Machine-learning estimates, not calculations

[estimated HSE06] diamond-cubic Ge in Fd-3m, one As atom in place of a host Ge atom immediately neighbouring I on the Ge sublattice: energy released by the reaction As_Ge(+1) + I_Ge(+1) + e⁻ → As_Ge–I_Ge(+1) = 0.7 eV
[ML-HSE06] monoclinic HfO2, complex of Si substituting for O and a V_O vacancy: fixed-charge binding energy for Si_O(+2) + v_O(+2) → Si_O–v_O(+4) = 0.66 eV